Approximate values: calculated results with some random noise added.

The per-defect segregation energy for a Σ3(111) grain boundary in Cu with B at interstitial site 1, according to approximate r²SCAN (Ansatz, relaxing), is about -0.13 eV.
Here the Schottky barrier height for electrons for the vanadium diboride/gallium nitride (10-10) interface (remark: this method failed its lab check) is given by approximate r²SCAN with HSE06 band edges as 0.18 eV.
The electron barrier height obtained with approximate r²SCAN with hybrid band edges for amorphous Y0.9La0.1O1.5 on 4H-SiC (remark: a learned potential made the glass; this method failed a lab check: barrier for electrons) is about -0.31 eV.
Checked the approximate r2SCAN E_mig for 3D diffusion for O migration by the vacancy mechanism in ZrN (Fm-3m, rock-salt, on N's site, paired with a vacancy of N) and got 3.8 eV.
Q: What is the approximate HSE06 E_mig for 3D diffusion for H_i diffusion in dicopper oxide (Cu2O) (No. 224, cuprite, 1- charge state) (remark: The lowest form's or the saddle's largest moves, in the smaller cell and then in HSE06, add up to over 0.8 Å, so HSE06's value is less sure)? A: 0.63 eV.
Result for indium incorporated on the gallium sublattice neighboring a hydrogen interstitial defect (In_Ga–H_i) in monoclinic gallia, approximate r2SCAN level, complex binding energy for In_Ga (q = 0) + H_i (q = +1) ⇌ (In_Ga–H_i) (q = +1) (positive means attraction): about 0.3 eV.
Result for the ruthenium–vacancy pair moving on the titanium sublattice in titanium (Ti) (No. 194, hcp), approximate r2SCAN level, diffusion activation energy Q: 2.63 eV.
The approximate r²SCAN with HSE06 band edges prediction for the Schottky barrier height for electrons of the nickel disilicide/silicon (100) interface, with N segregated at the interface (remark: this method failed its lab check) is about 0.06 eV.
For a solid solution of boron in palladium at a temperature of 450 K, the E_seg,min at the approximate r2SCAN level of theory is about -0.5 eV.
Evaluating the Schottky barrier height for holes for monolayer SnSe2 on HfN(100) (remark: the sheet didn't stay whole; this method failed a lab check: a barrier's change between two contacts, against spectra) with approximate r²SCAN+rVV10 with HSE06 band edges gives 1.5 eV.
Within the approximate HSE06 approximation, the impurity energy at the interface relative to the Si interior for interstitial oxygen at the interface of germanium grown on (110)-oriented silicon (1.59×10¹⁴ cm⁻²) takes the value about 0.0 eV.
Evaluating the interfacial work of separation for the Ti-terminated titanium aluminum carbide 312 (0001)/cadmium (0001) interface with approximate r²SCAN+rVV10 gives 2.96 J m-2.
Entry for the O interstitial at the interface between the Si layer and the underlying Si0.75Ge0.25(001) (1.66×10¹⁴ cm⁻²) (remark: the alloy is an ordered stand-in; a nearly equal site gives another shift): approximate r2SCAN interstitial energy in the silicon interior with respect to the main interface site = 0.07 eV.
The approximate HSE06 functional places the metastable (3−/4−) charge transition level below the CBM for carbon incorporated on the oxygen sublattice neighboring tungsten incorporated on the hafnium sublattice (C_O–W_Hf) in ordered Hf0.5Zr0.5O2 (No. 7, ordered alloy phase) (remark: some electrons of C_O–W_Hf(-4) may be the host's own) at about 1.1 eV.
Within the approximate r2SCAN approximation, the activation barrier for migration along the (0 0 1) plane (upper bound) for Ag_i diffusion in indium gallium zinc oxide (InGaZnO4) (No. 10, ordered crystalline, 2+ charge state, unpaired electrons: 1) (remark: In r2SCAN a form with the displaced host atom further from the guest, or the host further rearranged, lies up to 0.2 eV below the lowest compact form) takes the value about 1.09 eV.
The approximate HSE06 functional places the complex binding energy for neutral defects (positive means attraction) for aluminum incorporated on the hafnium sublattice neighboring scandium incorporated on the hafnium sublattice (Al_Hf–Sc_Hf) in ordered Hf0.5Zr0.5O2 (No. 7, ordered alloy phase) (remark: the host may rearrange around Al_Hf–Sc_Hf(0)) at 1.1 eV.
